formula & functional & remark & Ec − EF at the interface [eV] \\
\hline
Bi(0001) contact to single-layer BiOBr & ML-r2SCAN+rVV10 with HSE06 band edges & this method failed a lab check & -0.3 \\
Sn(100) contact to single-layer MoSi2N4 & ML-r2SCAN+rVV10 with HSE06 band edges & this method failed a lab check & 0.4 \\
monolayer SnSe on Ni(111) & ML-r2SCAN+rVV10 with HSE06 band edges & this method failed a lab check & 0.6 \\
MoSi2(110) contact to single-layer PtSe2 & ML-r2SCAN+rVV10 with HSE06 band edges & this method failed a lab check & 0.8 \\
Ir(100) contact to single-layer HfSe2 & ML-r2SCAN+rVV10 with HSE06 band edges & this method failed a lab check & 0.5 \\
TiSe2 contact to single-layer MoSSe (S side down) & ML-r2SCAN+rVV10 with HSE06 band edges & this method failed a lab check & 1.0 \\
monolayer ZrNCl on ZrC(100) & ML-r2SCAN+rVV10 with HSE06 band edges & this method failed a lab check & 0.1 \\
Ta2Se contact to single-layer HfSe2 & ML-r2SCAN+rVV10 with HSE06 band edges & this method failed a lab check & 0.2 \\
monolayer WSSe (S side down) on ZrSiTe & ML-r2SCAN+rVV10 with HSE06 band edges & this method failed a lab check & 0.9 \\
NbN(100) contact to single-layer WSi2N4 & ML-r2SCAN+rVV10 with HSE06 band edges & this method failed a lab check & 0.1 \\
monolayer ZrSe3 on Sb(01-12) & ML-r2SCAN+rVV10 with HSE06 band edges & this method failed a lab check & 0.4 \\
RuO2(110) contact to single-layer PbI2 & ML-r2SCAN+rVV10 with HSE06 band edges & this method failed a lab check & 1.2 \\
CoSi2(111) contact to single-layer SnO & ML-r2SCAN+rVV10 with HSE06 band edges & this method failed a lab check & 1.6 \\
Bi(01-12) contact to single-layer α-In2Se3 (octahedral In down) & ML-r2SCAN+rVV10 with HSE06 band edges & this method failed a lab check & -0.4 \\
Sc(0001) contact to single-layer α-In2Se3 (tetrahedral In down) & ML-r2SCAN+rVV10 with HSE06 band edges & this method failed a lab check & 0.4 \\
NiTe2 contact to single-layer MoTe2 & ML-r2SCAN+rVV10 with HSE06 band edges & this method failed a lab check & 0.7 \\
monolayer SnS on AuAl2(111) & ML-r2SCAN+rVV10 with HSE06 band edges & this method failed a lab check & 0.9 \\
Pb(100) contact to single-layer MoSSe (Se side down) & ML-r2SCAN+rVV10 with HSE06 band edges & this method failed a lab check & 0.6 \\
Td-WTe2 contact to single-layer h-BN & ML-r2SCAN+rVV10 with HSE06 band edges & this method failed a lab check & 3.5 \\
Sn(101) contact to single-layer PdS2 & ML-r2SCAN+rVV10 with HSE06 band edges & this method failed a lab check & 0.5 \\
monolayer phosphorene on MoSi2(110) & ML-r2SCAN+rVV10 with HSE06 band edges & this method failed a lab check & 0.5 \\
monolayer HfS2 on ZrSiS & ML-r2SCAN+rVV10 with HSE06 band edges & this method failed a lab check & 0.3 \\
Ta(110) contact to single-layer HfSe2 & ML-r2SCAN+rVV10 with HSE06 band edges & this method failed a lab check & 0.3 \\
HfTe2 contact to single-layer MoSSe (S side down) & ML-r2SCAN+rVV10 with HSE06 band edges & this method failed a lab check & 0.5 \\